{"compound": "Na2Tl2Se3S", "space_group": "No. 5", "method": "ML-r2SCAN+rVV10 shifted to the HSE06 gap", "refractive index at long wavelengths": 2.51}
{"compound": "Na4Pu4Te3IrO4", "space_group": "Pm", "method": "ML-r2SCAN", "formation energy with spin-orbit coupling [eV/atom]": -2.01}